At the ML-DFT-r2SCAN level, a-Zr₀.₄₅Ti₀.₃₈Nb₀.₁₁Si₀.₀₆ (remark: a learned potential made the glass; the modulus is about 15% above a fully relaxed glass's) shows a Young's modulus of 81 GPa. According to ML-HSE06 + spin-orbit coupling, GaSb₀.₅As₀.₅/Ga₀.₂₅Al₀.₇₅As grown on In₀.₆₈₇₅Ga₀.₃₁₂₅P(001) (remark: this method failed a lab check) has a hole barrier from the first layer into the second of 0.9 eV. At the ML-DFT-r2SCAN level, a crystalline Ta₃Lu gate electrode on a-HfO₂ (remark: a learned potential made the glass) shows a unrelaxed work of separation of 3.8 J/m². According to ML-r2SCAN+U, a single Co ↔ W site swap in Sr₂CoWO₆ (strontium cobalt tungstate) [Fm3̄m] (charge: 0) has an energy to exchange two nearby atoms of 3.6 eV. At the ML-rev-vdW-DF2 level, HfTa₃In₅C₇ [C2/c] shows an energy of formation of -0.3 eV/atom. According to ML-r2SCAN+rVV10, Co(0001) on a Ta₂O₅(100) substrate (remark: this method failed a lab check) has a work of separation of 1.2 J/m². According to ML-DFT-r2SCAN, dilute-limit O incorporation in α-tungsten has a heat of solution from its element of 1.2 eV. According to an ML model of the study of adsorption in HSE06 (starting from r2SCAN's structures), a (101)-oriented surface of IrB (iridium monoboride) [P1] has an adsorption energy of CO by HSE06 of -1.9 eV. At the ML-r2SCAN+rVV10 level, the (001) surface of As4S3Br2 [Pnma] shows a surface energy of 0.1 J/m2. At the ML-r2SCANh level, YNb₃O₉ [Cc] shows an electronic permittivity of 4.9. At the ML-DFT-r2SCAN level, AgInOF₂ [P2/m] shows a predicted band gap of 0.8 eV. According to ML-r2SCAN+rVV10, Ce₂CuSe [R3̄m] has a predicted band gap of 0.0 eV. At the ML-DFT-r2SCAN level, amorphous SiO2/HfO2 with an oxide layer of Ta, at 10.9×10¹⁴ cations/cm² (remark: a learned potential made the glass; this method failed a lab check; the HfO2 is largely crystalline) shows a threshold shift of -0.22 V. According to an ML model of a dielectric-dependent hybrid + spin-orbit coupling, NaTaO₃/AgSbO₃ grown on BaTiO₃(001) (remark: this method failed a lab check) has a hole barrier from the first layer into the second of -0.8 eV. According to ML-PBE0, Sr₂Y₃NbInO₁₀ [P2₁] has a predicted band gap of 2.7 eV. At the ML-r2SCAN with HSE06 band edges level, ZrSi₂ on a ZnO(101̄0) substrate (remark: this method failed a lab check) shows an electron barrier of -0.3 eV.